Estimates, from a fitted model

For each compound: ML-estimated shear modulus [GPa]; ML-estimated heat of formation [eV/atom]; ML-estimated Debye θ [kelvins]; ML-estimated average volume per atom [Å³]
Ga$_2$Fe$_3$Si$_3$ is 100 -0.31 555 12.8
TiCO$_4$ (#141) is 49 -2.3 556 10.4
LaMg2In2 is 27 -0.42 246 26
LiCo$_{1.6}$Mn$_{0.4}$O$_4$ is 61 -1.6 498 9.3
Er$_7$Ca$_2$NCl$_{12}$ is 20 -2.2 222 25
Ba$_2$P$_4$Cd$_3$O$_{15}$ is 34 -2.6 359 13.5
Sm$_{0.94}$Eu$_{0.06}$CoO$_{2.982}$ is 90 -2.6 475 10.7
V$_3$N$_2$ is 140 -1.0 672 9.9
Gd1.81O3Y0.19 is 61 -3.8 385 15.6
Nb$_{0.03}$Ta$_{0.969}$W$_{0.001}$C$_{0.932}$ is 220 -0.74 594 11.0
Hf$_2$Sm$_2$O$_7$ is 90 -3.8 459 13.5
Se2N2O (Cmc21) is 8 0.25 179 18.3
Ga2Fe3Si3O12 is 80 -2.4 622 9.9
TlV3Pd2O10 is 22 -1.8 283 14.5
Nb$_2$Se$_5$ is 25 -0.8 216 22
Cs$_{0.0596}$Rb$_{2.9204}$O$_4$ is 9 -1.1 199 21